Surrogate-model predictions

ML-predicted HSE06 predicts that the complex formed by Na at an interstitial site and C at the O position (Na_i–C_O) in sinoite (disilicon dinitride oxide) has a binding energy (> 0 is attractive) for neutral pair from neutral constituents of 4.16 eV.

surrogate HSE06 gives the complex formed by Na at an interstitial site and K at an interstitial site (Na_i–K_i) in α-quartz silicon(IV) oxide in P3221 a binding energy (> 0 is attractive) for E_F at the VBM of -0.96 eV.

ML-predicted HSE06 gives the complex formed by Hf at the Be position and C at the Be position (HfBe–CBe) in alpha-beryllium monoxide (remark: shallow levels aren't counted) a transition level ε(+4/+2) measured from the VBM of 3.53 eV.

ML-estimated HSE06 predicts that the complex formed by substitutional Be and substitutional Be (BeC–BeC) in diamond (carbon) has a binding energy (> 0 is attractive) for Be_C^× + Be_C^• → (Be_C–Be_C)^• of 4.34 eV.

estimated HSE06 predicts that Si on O's site next to Zn on Ga's site in beta-Ga2O3 in C2/m has a binding energy (> 0 is attractive) for E_F at the CBM of -0.7 eV.

ML-estimated HSE06 gives the complex formed by Sr at the Hf position and Sn at the Hf position (SrHf–SnHf) in ferroelectric orthorhombic hafnium(IV) oxide a binding energy (> 0 is attractive) for Sn_Hf^× + Sr_Hf^• → (Sn_Hf–Sr_Hf)^• of 0.37 eV.

ML-predicted HSE06 gives the complex formed by Cu at an interstitial site and Sb at the Zn position (Cu_i–Sb_Zn) in sphalerite (zinc monosulfide) (remark: shallow levels aren't counted) a transition level ε(0/-2) measured from the VBM of 3.3 eV.

ML-predicted HSE06 predicts that the complex formed by Cu at an interstitial site and a lattice vacancy (Cu_i–Va_Ge) in diamond-cubic germanium in Fd-3m has a binding energy (> 0 is attractive) for Va_Ge′′′ + Cu_i^• → (Va_Ge–Cu_i)′′ of 1.54 eV.